Estimates from a network trained on simulations for possibly hypothetical materials (not calculations):

ML-r²SCAN predicts that NaBeN(112) [#142] has an ionization potential (IP) of 2.49 eV. ML-r2SCAN+rVV10 gives amorphous Mg₀.₄₇Hf₀.₄₅Nb₀.₀₈O₁.₅₇ (remark: a learned potential made the glass) a formation energy of -3.34 eV/atom. ML-HSE06 gives SrCu₂Se₂ [#164] a predicted band gap of 1.69 eV. ML-r2SCAN+rVV10 predicts that Pt(111) on CaF2(110) (fluorite structure) (remark: this method failed a lab check) has a work of separation of 0.56 J m⁻². ML-r2SCAN+rVV10 gives a bilayer of ZnAs₂O₄ (remark: this method failed a lab check) a work of separation of 0.353 J m⁻². ML-r²SCAN gives amorphous Al oxynitride with 40% N (remark: a learned potential made the glass) a formation energy of -2.29 eV/atom. ML-r²SCAN gives La₃Gd₁₃O₂₄ [#5] (remark: without LO-TO splitting) an ω_max(Γ) of 559 cm-1. ML-r²SCAN gives AuGeNbO₅(010) [#66] an ionization potential (IP) of 6.16 eV. ML-r2SCAN+rVV10 gives the CrB-structured TaB (111)/Sr (111) interface (remark: this method failed a lab check) a work of separation of 2.01 J m⁻². ML-r2SCAN+rVV10 predicts that Ba₅Sb₈ [#12] has an electron effective mass of 0.42 m0. ML-r2SCAN+rVV10 with HSE06 band edges gives the ZrO₂ (210) (polar orthorhombic hafnia type)/Rh (111) interface an n-type SBH of 2.53 eV. ML-HSE06 + SOC predicts that the junction between SiGe (Ge content 81.25%) and SiGe (Ge content 3.125%) (substrate: Si₀.₇₅Ge₀.₂₅(001)) (remark: this method failed a lab check) has a valence-band edge of the first layer above that of the second layer of 0.71 eV.